Rough figures, taken from calculations and perturbed at random

Calculations on F on O's site next to interstitial O in HfO2 [Pca21] with approximate hybrid DFT (HSE06) (remark: the host may rearrange around F_O–O_i(+2); the host may rearrange around F_O–O_i(+1)) yield a (2+/1+) thermodynamic transition level above the valence band edge of 0.97 eV.
With approximate hybrid DFT (HSE06), we obtain for the Ca_{Al}-Ti_{Al} associate in sapphire (alumina) a (2+/1+) thermodynamic transition level above the valence band edge of 1.02 eV.
Calculations on the As_{Si}-Sb_{Si} associate in diamond cubic silicon with approximate hybrid DFT (HSE06) yield a (1+/0) thermodynamic transition level above the valence band edge of 0.66 eV.
Calculations on the F_{O}-Fe_{Ga} associate in monoclinic gallium oxide with approximate hybrid DFT (HSE06) yield a (2+/1+) thermodynamic transition level above the valence band edge of 0.81 eV.
With approximate hybrid DFT (HSE06), we obtain for the C_{Si}-Hf_{Si} associate in low quartz (silica) (remark: C_Si–Hf_Si can rearrange into a lower defect) a (1+/0) thermodynamic transition level above the valence band edge of 1.61 eV.
Calculations on Mg on Hf's site next to Ti on Hf's site in HfZrO4 [Pc] (an ordered alloy) with approximate hybrid DFT (HSE06) yield a (3-/4-) thermodynamic transition level above the valence band edge of 5.84 eV.
Calculations on the Al_{Zr}-H_{i} associate in monoclinic zirconia with approximate hybrid DFT (HSE06) (remark: the host may rearrange around Al_Zr–H_i(+2)) yield a (2+/1+) thermodynamic transition level above the valence band edge of 0.47 eV.
Calculations on the S_{N}-S_{N} associate in wurtzite aluminum nitride with approximate hybrid DFT (HSE06) yield a (2+/1+) thermodynamic transition level above the valence band edge of 5.3 eV.